At the ML-r2SCAN+rVV10 with HSE06 band edges level, tetragonal MgSiAs₂ (110) covered by cubic InSb (110) shows a valence band lineup (InSb measured from MgSiAs₂) of 0.7 eV.